Estimates, from a fitted model

Columns: ML-estimated bulk modulus [GPa]; ML-estimated indentation hardness [gigapascals]; ML-estimated thermal conductivity [W/(m K)]
NdMg7O12 143 9.8 4.11
YPt4 196 4.16 21.6
Ti3AlFeN 186 9.8 4.47
PbPtO4 185 7.6 12.4
Ba2Y0.2Sm0.8Cu3O6.85 110 6.2 4.91
Y2MgO4 136 8.3 5.2
Si4Hg3Ru2O7 68 6.5 3.55
Y2Rh5F21 46.7 5.4 2.31